Predictions of a model fitted to DFT for known or invented materials (not first-principles results)

Compound, Space group, Functional, Result
CaCo₃GaNiY₃, I4/mmm, ML-DFT (r2SCAN), interband imaginary permittivity ε″ at 1 eV 28.9
O₄ThTi, I4₁/a, ML-r2SCAN+SOC, spin-splitting strength α in the conduction band 0.0000 eV Å